GaAsSb (Sb content 18.75%)/SiGe (Ge content 25%) heterostructure, strained to Ge0.9Sn0.1 (001) by ML-HSE06+SOC (remark: this method failed a lab check) → valence band offset ΔEv (positive if lower in the second layer) 0.04 eV
Ba5Zn6 (Cmmm) by ML-r2SCAN meta-GGA → plasma energy 2.64 eV
Pd2As on 6H-SiC(000-1) by ML-r2SCAN meta-GGA → interfacial energy γ 1.02 J/m^2
amorphous Al0.64Ca0.36O1.32 by ML-r2SCAN+rVV10 (remark: a learned potential made the glass) → formation energy -3.28 eV atom⁻¹
TiO(CO3) (Imma, orthorhombic) by ML-r2SCAN+rVV10 → enthalpy of formation -2.31 eV atom⁻¹
Ca2TeSe (R-3m, rhombohedral) by ML-r2SCAN meta-GGA → static relative permittivity 11.4
amorphous Ga0.52Al0.42Zn0.06O1.47 by ML-r2SCAN+rVV10 (remark: a learned potential made the glass) → formation energy -2.48 eV atom⁻¹
ZnP6N12H4 (P1, triclinic) by ML-r2SCAN meta-GGA → electronic dielectric constant 3.80
Hf2WTe2 (I4/mmm), (102) surface by ML-RPBE → RPBE adsorption energy of H -0.42 eV
amorphous silicon niobium oxynitride (Si0.52Nb0.48O0.592N1.099) by ML-r2SCAN with HSE06's shift (remark: a learned potential made the glass; this method failed a lab check) → predicted Tauc bandgap Eg 3.07 eV
Zn4P6N12S (I-43m, cubic), N self-interstitial (N_i) by ML-r2SCAN with HSE06 band edges (remark: further charges may be stable) → transition level ε(+/0) measured from the VBM 1.82 eV
Fe2Pt5Ge (Pbam, orthorhombic), (041)-oriented surface by ML-r2SCAN meta-GGA → surface energy 1.45 J/m^2
YSbO4 (P4/nbm, tetragonal), Y_Sb–Sb_Y double antisite, charge: 0 by ML-r2SCAN meta-GGA → ΔE for site exchange of a nearby atom pair 2.89 eV
LiYF4(112) with a Ta(110) overlayer by ML-r2SCAN+rVV10 with HSE06 band edges → n-SBH 3.61 eV
amorphous Si77Y23 oxide by ML-r2SCAN+rVV10 (remark: a learned potential made the glass) → density (d) 2.96 g/cm3
Nb3V3Si2 (R32, rhombohedral) by ML-DFT (PBEsol) → intrinsic resistivity at 300 K 85 micro-ohm cm
Pmc21 AlInN2(110) [wurtzite (10-10)] on I4/mmm Sr4As2O(001) by ML-r2SCAN+rVV10 with HSE06 band edges → valence band offset ΔEv (positive if lower in the substrate) -1.44 eV
Li2PtI6 (Fm-3m, cubic), (100)-oriented surface, from the bulk band edges by ML-HSE06 hybrid DFT → ionisation energy 6.36 eV
monolayer BiOCl on Os(0001) by ML-r2SCAN+rVV10 → unrelaxed interfacial cleavage energy 0.46 J/m^2
Hf3NbMg8 (R3m, rhombohedral) by ML-r2SCAN meta-GGA → predicted VBM–CBM gap 0.00 eV
SrAg2Al2 (P4/nmm, tetragonal) by ML-r2SCAN meta-GGA → plasma energy 5.34 eV
amorphous Fe0.76S0.2Ga0.04 by ML-r2SCAN meta-GGA (remark: a learned potential made the glass; the modulus is about 15% above a fully relaxed glass's) → E 118 GPa
La4ZnTe3 (Cmmm, orthorhombic), (061)-oriented surface by ML-r2SCAN meta-GGA → surface energy 0.57 J/m^2
K2Ti14CCl36 (P31m, trigonal) by ML-HSE06 hybrid DFT → electronic dielectric constant 3.65